Properties predicted by machine learning for known or invented materials (not first-principles results)

formula	functional	remark	valence offset (film less substrate) [eV]
Ba2ZrO4(001)/MgSiAs2(001) heterostructure	ML-r2SCAN+rVV10 with HSE06 band edges	-	-1.82
La2O2S(01-11)/RbLaO2(10-14) heterostructure	ML-r2SCAN+rVV10 with HSE06 band edges	-	0.32
cubic ZrO2(111)/WSe2(0001) heterostructure	ML-r2SCAN+rVV10 with HSE06 band edges	-	-2.76
SrO(100)/In2Si2O7(010) heterostructure	ML-r2SCAN+rVV10 with HSE06 band edges	-	1.25
BeTe(110)/CaMg2N2(10-11) heterostructure	ML-r2SCAN+rVV10 with HSE06 band edges	-	-1.05
PbF2(111)/CuAlS2(110) heterostructure	ML-r2SCAN+rVV10 with HSE06 band edges	-	-2.54
K2HgO2(001)/AgAlO2(10-10) heterostructure	ML-r2SCAN+rVV10 with HSE06 band edges	-	1.87
MgO2H2(0001)/BaS3(101) heterostructure	ML-r2SCAN+rVV10 with HSE06 band edges	-	-1.75
BPO4(100)/ZrS3(001) heterostructure	ML-r2SCAN+rVV10 with HSE06 band edges	-	-5.20
Fm-3m LiCl(100) on C2/c MgGeO3(110)	ML-r2SCAN+rVV10 with HSE06 band edges	-	0.10
GaAs(110)/GeF2(100) heterostructure	ML-r2SCAN+rVV10 with HSE06 band edges	-	2.13
BaSe(100)/NaTmS2(0001) heterostructure	ML-r2SCAN+rVV10 with HSE06 band edges	4f levels left out	0.18
NaCl(100)/CuRhO2(10-14) heterostructure	ML-r2SCAN+rVV10 with HSE06 band edges	-	-2.65
BaF2(111)/Zn2SiO4(21-31) heterostructure	ML-r2SCAN+rVV10 with HSE06 band edges	-	-2.04
InN(10-10)/BaI2(100) heterostructure	ML-r2SCAN+rVV10 with HSE06 band edges	-	0.67
P42/mnm TiO2(100) on P42/mnm ZnF2(110)	ML-r2SCAN+rVV10 with HSE06 band edges	-	1.61